{"compound": "orthorhombic K2Ga6HgSe2S9", "space_group": "P212121", "method": "ML-r²SCAN+rVV10", "remark": "without LO-TO splitting", "highest phonon wavenumber at q = 0 (without LO–TO splitting) [cm^-1]": 403}
{"compound": "OsRe/amorphous HfO2 gate stack", "method": "ML-DFT-r2SCAN", "remark": "a learned potential made the glass; this method failed a lab check", "EWF [eV]": 4.3}
{"compound": "amorphous Ho0.7Mg0.3O1.35/GaN interface", "method": "ML-r²SCAN with hybrid band edges", "remark": "a learned potential made the glass; this method failed a lab check; 4f levels left out", "conduction band discontinuity (barrier for electrons) [eV]": 1.2}
{"compound": "orthorhombic ordered CaOsSn0.5Si0.5", "space_group": "Amm2", "method": "ML-DFT-r2SCAN", "E_f [eV/atom]": -0.4}
{"compound": "SnSb2Te4(0001) [R-3m]/Si(100) [Fd-3m] stack", "method": "ML-r²SCAN+rVV10", "remark": "this method failed a lab check", "work of separation [J m-2]": 0.9}
{"compound": "trigonal NaBaAsS3", "space_group": "P-3", "system": "for T = 300 K", "method": "ML-DFT-r2SCAN", "kL (no isotope scattering) [W m⁻¹ K⁻¹]": 0.7}
{"compound": "orthorhombic CsPt4HgAs (cesium platinum mercury arsenide)", "space_group": "Cmmm", "system": "arsenic–platinum anti-site defect pair, charge: 0", "method": "ML-DFT-r2SCAN", "ΔE for site exchange of a nearby atom pair [eV]": 1.9}
{"compound": "triclinic C6H22N4OS3Sn", "space_group": "P-1", "method": "ML-r²SCAN+rVV10", "bulk modulus K [GPa]": 13}
{"compound": "tetragonal Ca3CdO4 (calcium cadmium oxide)", "space_group": "P4/nmm", "system": "(001) facet, from the bulk band edges", "method": "ML-DFT-HSE06", "E_vac − E_VBM [eV]": 4.8}
{"compound": "orthorhombic CdRe2O5 (cadmium rhenium oxide)", "space_group": "Pmmn", "method": "ML-r²SCAN+U", "me* [m_0]": 1.1}
{"compound": "Be5Au in contact with β-Ga2O3(001)", "method": "ML-r²SCAN with HSE06 band edges", "remark": "this method failed a lab check", "n-type Schottky barrier height [eV]": -0.3}
{"compound": "Al3Sc(111) on O-ended PtCoO2(0001) (delafossite structure)", "method": "ML-r²SCAN+rVV10", "remark": "this method failed a lab check", "work of separation [J m-2]": 4.3}
{"compound": "MoTe2(0001) [P63/mmc] grown on WSe2(0001) [P63/mmc]", "method": "ML-r²SCAN+rVV10 with HSE06 band edges", "valence band offset (MoTe2 relative to WSe2) [eV]": 0.0}
{"compound": "triclinic Na4MgO4 (sodium magnesium oxide)", "space_group": "P-1", "system": "(011) facet", "method": "ML-DFT-r2SCAN", "ΔE_OOH* (r2SCAN) [eV]": 3.1}
{"compound": "hexagonal Gd12Te9AsP3Se3", "space_group": "P-62m", "method": "ML-r²SCAN+rVV10", "bulk modulus K [GPa]": 55}
{"compound": "orthorhombic Nb6InSiPd3Pt10", "space_group": "Pccm", "method": "ML-DFT-r2SCAN", "plasma energy [eV]": 3.1}